Output of a DFT surrogate for possibly hypothetical materials (not simulated directly):

At the ML-HSE06 level, the (001) surface of Sr$_{4}$P$_{2}$O in I4/mmm, no. 139 (from the bulk band edges) shows an ionization potential (IP) of 3.6 eV.
At the ML-r2SCAN+rVV10 level, the (110) surface of Ge$_{2}$SiS$_{6}$ in C2/c, no. 15 shows an ionization potential (IP) of 6.2 eV.
At the ML-r2SCAN level, a-SiAlO$_{x}$N$_{y}$ (Si:Al = 54:46, O:N = 77:23) (remark: a learned potential made the glass) shows an E$_{form}$ of -2.5 eV atom⁻¹.
At the ML-r2SCAN level, a-Fe$_{0.82}$Si$_{0.03}$B$_{0.11}$C$_{0.04}$ (remark: a learned potential made the glass; the modulus is about 15% above a fully relaxed glass's) shows a Young's modulus E of 163 GPa.
At the ML-r2SCAN level, the (001) surface of Ru$_{2}$BaBP in I4mm, no. 107 shows an OOH adsorption energy (r2SCAN) of 1.9 eV.
At the ML-r2SCAN+U level, MnPbLi$_{4}$O$_{6}$ in Cc, no. 9 shows a hole effective mass of 6 mₑ.
According to ML-PBEsol, Ru$_{2}$IrMo$_{2}$FeMn$_{2}$ in Imm2, no. 44 has a bulk elastic modulus of 280 GPa.
At the ML-r2SCAN+rVV10 level, the VS$_{2}$–1L PbI$_{2}$ interface shows an unrelaxed W$_{sep}$ of 0.2 J m⁻².
At the ML-r2SCAN level, Sn$_{3}$Cu$_{3}$Ba$_{3}$H$_{2}$ in P$\bar{6}$2m, no. 189 shows a G of 23 GPa.
At the ML model of a dielectric-dependent hybrid + SOC level, β-Al$_{0.5}$In$_{0.25}$Ga$_{1.25}$O$_{3}$/β-Al$_{0.5}$Ga$_{1.5}$O$_{3}$, pseudomorphic on β-AlGaO$_{3}$($\bar{2}$01) (remark: this method failed a lab check) shows a VBM of β-Al$_{0.5}$In$_{0.25}$Ga$_{1.25}$O$_{3}$ relative to β-Al$_{0.5}$Ga$_{1.5}$O$_{3}$ of 0.2 eV.
According to ML-r2SCAN+U+rVV10, NO$_{2}$F in Aea2, no. 41 has an estimated energy band gap of 5.0 eV.
According to ML-r2SCAN with HSE06 band edges, PtTe$_{2}$ on top of InAlAs$_{2}$(001) (remark: this method failed a lab check) has an electron barrier height of 0.8 eV.